# Surrogate-model predictions for known or invented materials (not calculations)

ML-r2SCAN+rVV10 with HSE06 band edges predicts that single-layer GaTe/Fe(110) (remark: this method failed a lab check) has an n-type barrier height of 0.63 eV.

ML-r2SCAN+rVV10 with HSE06 band edges gives monolayer InSe on Ti2CCl2 (remark: this method failed a lab check) an n-type barrier height of 0.70 eV.

ML-r2SCAN+rVV10 with HSE06 band edges predicts that single-layer MoSSe (S side down)/Nb2CS2 (remark: this method failed a lab check) has an n-type barrier height of 1.20 eV.

ML-r2SCAN+rVV10 with HSE06 band edges gives single-layer ZrNCl/Pt3Sn(111) (remark: this method failed a lab check) an n-type barrier height of 0.40 eV.

ML-r2SCAN+rVV10 with HSE06 band edges gives monolayer HfSe2 on In(101) (remark: this method failed a lab check) an n-type barrier height of 0.18 eV.

ML-r2SCAN+rVV10 with HSE06 band edges predicts that single-layer arsenene/TaN(100) (remark: this method failed a lab check) has an n-type barrier height of 0.57 eV.

ML-r2SCAN+rVV10 with HSE06 band edges predicts that single-layer BiOI/CoSi2(111) (remark: this method failed a lab check) has an n-type barrier height of 0.06 eV.

ML-r2SCAN+rVV10 with HSE06 band edges gives single-layer BiOI/Ag(100) (remark: this method failed a lab check) an n-type barrier height of -0.57 eV.

ML-r2SCAN+rVV10 with HSE06 band edges predicts that single-layer PdSe2/Co(0001) (remark: this method failed a lab check) has an n-type barrier height of 1.05 eV.

ML-r2SCAN+rVV10 with HSE06 band edges predicts that single-layer Sb2Te3/Ru(11-20) (remark: this method failed a lab check) has an n-type barrier height of -0.09 eV.

ML-r2SCAN+rVV10 with HSE06 band edges gives single-layer WSSe (Se side down)/IrO2(110) (remark: this method failed a lab check) an n-type barrier height of 1.92 eV.

ML-r2SCAN+rVV10 with HSE06 band edges gives monolayer PtS2 on Cu(111) (remark: this method failed a lab check) an n-type barrier height of 1.02 eV.